According to ML-r2SCAN, Ca2InRuO6 [P21/c] has an atomisation energy per atom of 5.2 eV atom⁻¹.
According to ML-r2SCAN, ScRu4Sn6 [I-42m] has an atomisation energy per atom of 4.7 eV atom⁻¹.
At the ML-r2SCAN level, PdSiO [C222] shows an atomisation energy per atom of 5.3 eV atom⁻¹.
According to ML-r2SCAN, La2AlCrN5 [P21/m] has an atomisation energy per atom of 5.6 eV atom⁻¹.
According to ML-r2SCAN, ScCrCa2Sb2 [Pmn21] has an atomisation energy per atom of 3.6 eV atom⁻¹.
According to ML-r2SCAN, TlInSnSe4 [I4/m] has an atomisation energy per atom of 3.1 eV atom⁻¹.
At the ML-r2SCAN level, BaCu2Se2 [Pnma] shows an atomisation energy per atom of 4.0 eV atom⁻¹.
At the ML-r2SCAN+rVV10 level, Cs8AgTl3Mn8 [R-3c] shows an atomisation energy per atom of 2.2 eV atom⁻¹.